Formula, Symmetry, Theory, Universal anisotropy index
Sc8C3SeS4, #166, ML-DFT (r2SCAN), 0.061
Zn2Mn3Se8, P63mc, ML-r2SCAN+U, 0.55